Surrogate-model predictions

alpha-tin monoxide, N substituting for O next to a F interstitial by surrogate HSE06 -> binding energy (positive if they attract) (N_O(-1) + F_i(-1) → N_O–F_i(-2)) -0.08 eV
diamond cubic Si (space group Fd-3m), B on Si's site next to Be on Si's site by ML-predicted HSE06 -> binding energy (positive if they attract) (B_Si(-1) + Be_Si(-2) + h⁺ → B_Si–Be_Si(-2)) -0.48 eV
baddeleyite (zirconia), F substituting for O next to a native O interstitial by surrogate HSE06 -> binding energy (positive if they attract) (F_O(+1) + O_i(-2) → F_O–O_i(-1)) 1.12 eV
4H-silicon carbide, Al substituting for Si next to Pt substituting for C by ML-estimated HSE06 -> binding energy (positive if they attract) (Fermi level at the conduction band's bottom) -0.42 eV
rutile TiO2 (space group P42/mnm), vacancy of O next to interstitial Co by surrogate HSE06 (remark: shallow levels aren't counted) -> transition level below conduction band (+4/+3) 1.34 eV
zircon-type ZrSiO₄, Sᵢ diffusion, q=-2 by surrogate HSE06 -> migration barrier 0.36 eV
rutile tin dioxide (space group P4₂/mnm), Hf substituting for Sn next to Zr substituting for Sn by surrogate HSE06 -> binding energy (positive if they attract) (Fermi level at the valence band's top) 0.13 eV
germanium (Ge), substitutional As dopant next to a Na interstitial by ML-predicted HSE06 -> binding energy (positive if they attract) (As_Ge(+1) + Na_i(+1) + 2 e⁻ → As_Ge–Na_i(0)) 0.11 eV